| formula | symmetry | system | functional | remark | result |
|---|---|---|---|---|---|
| RuZnAgF₆ | P-31c | - | ML-hybrid DFT (HSE06) | - | clamped-ion dielectric permittivity ε(∞) 2.52 |
| Ga₄ZnAs₄S | R3m | - | ML-r2SCAN+rVV10 | - | E_form -0.53 eV per atom |
| SnGe₂Te₃ | P3m1 | - | ML-HSEsol | - | E_form -0.12 eV per atom |
| Zn4S3Se | C2/c | Se migration by the interstitial mechanism, path: the easiest | ML-HSE06 on a learned potential's paths | - | migration barrier 0.50 eV |
| C₃₀H₂₆N₈NiO₄S₆ | P-1 | - | ML-r2SCAN+rVV10 | - | E_form -0.07 eV per atom |
| a-Se₅₄Ge₂₃S₂₃ | - | - | ML-DFT (r2SCAN) | a learned potential made the glass | static relative permittivity εr 6.81 |
| Zn₂K₃Cl₂F₅ | I4/mmm | fluorine vacancy (V_F) | ML-hybrid DFT (HSE06) | further charges may be stable | (0/−) thermodynamic transition level above the valence band edge 4.96 eV |
| NiF₂(100) (P4₂/mnm)/HfSi₂(010) (Cmcm) | - | - | ML-r2SCAN+rVV10 | this method failed a lab check | W_sep 2.19 J/m2 |
| amorphous Hf89La11 oxynitride with 38% N | - | - | ML-r2SCAN+rVV10 | a learned potential made the glass | elastic modulus 149 GPa |
| R-3m RbErO2(0001) on Pm-3m TmTl(110) | - | - | ML-r2SCAN+rVV10 | this method failed a lab check | W_sep 0.28 J/m2 |
| Bi₂AsSe₂ | C2/m | titanium-for-selenium substitution (Ti_Se) | ML-hybrid DFT (HSE06) | further charges may be stable | (+/0) thermodynamic transition level above the valence band edge 0.31 eV |
| a-TiO₂-MgO-Y₂O₃ (molar ratio 75.9:21.5:2.6) | - | - | ML-DFT (r2SCAN) | a learned potential made the glass | static relative permittivity εr 25.9 |
| amorphous SiO2/HfO2 with an oxide layer of Ce | - | - | ML-DFT (r2SCAN) | a learned potential made the glass; this method failed a lab check; the HfO2 is largely crystalline | shift in threshold voltage -0.486 V |
| YUO4 | I41/amd | neutral O vacancy, O-rich | ML-DFT (r2SCAN) | - | E_form 5.18 eV |
| LaInO3 | Pnma | Cl on O's site | ML-r2SCAN with HSE06 band edges | further charges may be stable | (0/−) thermodynamic transition level above the valence band edge 4.19 eV |
| GaPdYLa | Amm2 | - | ML-DFT (r2SCAN) | - | plasma frequency 2.93 eV |
| AgSbF₆(110) (Ia-3)/Cu₂ZnSnS₄(100) (I-4) heterointerface | - | - | ML-r2SCAN+rVV10 with HSE06 band edges | - | valence band offset of AgSbF₆ with respect to Cu₂ZnSnS₄ -1.68 eV |
| Sn₃Nb₄(001) surface | I4/mmm | - | ML-DFT (r2SCAN) | - | E_vac − EF 4.65 eV |
| Al(100) (Fm-3m)/ZnSiO₃(100) (C2/c) interface | - | - | ML-r2SCAN+rVV10 with HSE06 band edges | this method failed a lab check | n-type SBH 1.32 eV |
| Mg₂GeO₄ | P-3m1 | T/K = 300 | ML-DFT (r2SCAN) | - | lattice thermal conductivity without isotope scattering 8.3 W/mK |
| Na6CoSe4 | C222 | - | ML-DFT (r2SCAN) | - | effective mass of holes 5.5 mₑ |
| MnHfB₂O₆(10-14) surface | R-3 | from the bulk band edges | ML-hybrid DFT (HSE06) | - | IP 7.37 eV |
| Hf₇YTe₉S₃ | P6/mmm | - | ML-DFT (r2SCAN) | - | shear modulus G 36.2 GPa |
| InₓAl₁₋ₓAs (x = 0.125)/In₀.₀₆₂₅Al₀.₉₃₇₅As₀.₇₅P₀.₂₅ heterostructure (substrate: GaP(001)) | - | - | ML-HSE06 + SOC | this method failed a lab check | conduction band offset of In₀.₀₆₂₅Al₀.₉₃₇₅As₀.₇₅P₀.₂₅ with respect to In₀.₁₂₅Al₀.₈₇₅As -0.03 eV |
| ML GaTe in contact with Rh(100) | - | - | ML-r2SCAN+rVV10 | - | unrelaxed work of adhesion 1.64 J/m2 |
| CsZn2GaO4 | I-42m | (101) surface, from the bulk band edges | ML-DFT (r2SCAN) | - | IP 4.39 eV |
| HfSrO₃(103) surface | P4mm | - | ML-DFT (r2SCAN) | - | surface energy σ 1.42 J/m2 |
| a-HfO₂-BaO-Al₂O₃ (molar ratio 81.2:14.6:4.2) | - | - | ML-r2SCAN+rVV10 | a learned potential made the glass | elastic modulus 120 GPa |
| Al₃Sc(111) bonded to rutile-structured SiO₂(110) | - | - | ML-r2SCAN+rVV10 with HSE06 band edges | - | n-type SBH 3.18 eV |
| K0.5Na0.5NbO3/NaSbO3 on GdScO3(001) | - | - | an ML model of a dielectric-dependent hybrid + SOC | this method failed a lab check | conduction band offset of NaSbO₃ with respect to K₀.₅Na₀.₅NbO₃ -0.67 eV |
| Ni₄TmCa₃O₁₂ | P-4m2 | - | ML-r2SCAN+U | - | bulk modulus B0 181 GPa |
| TaPO | R-3m | - | ML-hybrid DFT (HSE06) | - | E_form -1.50 eV per atom |